Estimates for ideal, clean interfaces

Task: estimate the ML-r2SCAN+rVV10 result for a film of Ta$_{5}$N$_{6}$(10$\bar{1}$0) [P6$_{3}$/mcm] on GdNbO$_{4}$(110) [C2/c] (remark: this method failed a lab check: work of separation).
Answer: work of separation per unit area 2.12 J/m2

Task: estimate the ML-r2SCAN+rVV10 result for a film of SrS$_{2}$(112) [I4/mcm] on SnF$_{3}$(100) [Fm$\bar{3}$m].
Answer: work of separation per unit area 0.75 J/m2

Task: estimate the ML-r2SCAN+rVV10 result for a TiAl(101) coating on AlN(11$\bar{2}$0) (remark: this method failed its lab check).
Answer: interface separation energy 2.26 J/m2

Task: estimate the ML-r2SCAN+rVV10 result for a film of NbRu(101) [P4/mmm] on CsICl$_{2}$(10$\bar{1}$1) [R$\bar{3}$m] (remark: this method failed a lab check: work of separation).
Answer: work of separation per unit area 2.32 J/m2